# Learned estimates of DFT results for real and hypothetical materials (not calculations)

ML-PBEsol gives SmNiAu4 [Cmcm] a total DOS at the Fermi energy of 0.455 per eV per atom.